Learned estimates of DFT results for real and hypothetical materials (not first-principles results):

According to ML-r2SCAN+rVV10, tetragonal Tl7As5O19 (space group P-4, no. 81) (temperature: 300) has a mean lattice thermal conductivity with one isotope of each element at 300 K by the Boltzmann equation in r2SCAN of 0.37 W/(m K). At the ML-r2SCAN level, orthorhombic ZnBeO2 (space group Pna2_1, no. 33) (for T = 300 K) shows an isotopically pure lattice thermal conductivity of 23.4 W/(m K). According to ML-r2SCAN, monoclinic zinc bisulfate (Zn(HSO4)2) (space group P2_1/c, no. 14) has a mean lattice thermal conductivity with one isotope of each element at 300 K by the Boltzmann equation in r2SCAN of 1.43 W/(m K). At the ML-r2SCAN level, tetragonal AgScSe2 (space group P-42_1m, no. 113) (temperature: 300) shows a mean lattice thermal conductivity with one isotope of each element at 300 K by the Boltzmann equation in r2SCAN of 1.26 W/(m K). According to ML-r2SCAN, orthorhombic Zn2GaTaN4 (space group Pmn2_1, no. 31) (for T = 300 K) has an isotopically pure lattice thermal conductivity of 44 W/(m K). According to ML-r2SCAN+rVV10, Ba5Sr2In2As8 (space group R-3) has a mean lattice thermal conductivity with one isotope of each element at 300 K by the Boltzmann equation in r2SCAN of 1.16 W/(m K). At the ML-r2SCAN+rVV10 level, orthorhombic ordered BaSe0.25S0.75 (space group Cmmm, no. 65) (for T = 300 K) shows an isotopically pure lattice thermal conductivity of 5.0 W/(m K). According to ML-r2SCAN, trigonal Rb2PdF6 (space group P-3m1, no. 164) (for T = 300 K) has an isotopically pure lattice thermal conductivity of 1.04 W/(m K). According to ML-r2SCAN, FrZnAs (space group F-43m) (at 300 K) has an isotopically pure lattice thermal conductivity of 1.24 W/(m K). According to ML-r2SCAN+rVV10, monoclinic EuCl2·2H2O (space group C2/c, no. 15) (for T = 300 K) has an isotopically pure lattice thermal conductivity of 1.50 W/(m K). According to ML-r2SCAN, orthorhombic Au2CuNbSe2S2 (space group Cmm2, no. 35) (temperature: 300) has a mean lattice thermal conductivity with one isotope of each element at 300 K by the Boltzmann equation in r2SCAN of 1.67 W/(m K). At the ML-r2SCAN level, Mg2SnSe4 (space group I-42m) (at 300 K) shows an isotopically pure lattice thermal conductivity of 4.7 W/(m K). At the ML-r2SCAN level, tetragonal CaPtTeO6 (space group P4_2nm, no. 102) (for T = 300 K) shows an isotopically pure lattice thermal conductivity of 12.4 W/(m K). At the ML-r2SCAN+rVV10 level, rhombohedral Be13C5N2 (space group R3m, no. 160) shows a mean lattice thermal conductivity with one isotope of each element at 300 K by the Boltzmann equation in r2SCAN of 34 W/(m K). According to ML-r2SCAN, triclinic calcium vanadate fluoride (Ca5V3O12F) (space group P-1, no. 2) (for T = 300 K) has an isotopically pure lattice thermal conductivity of 1.66 W/(m K). According to ML-r2SCAN, Hg2ZnS3 (space group Cc) has a mean lattice thermal conductivity with one isotope of each element at 300 K by the Boltzmann equation in r2SCAN of 0.65 W/(m K).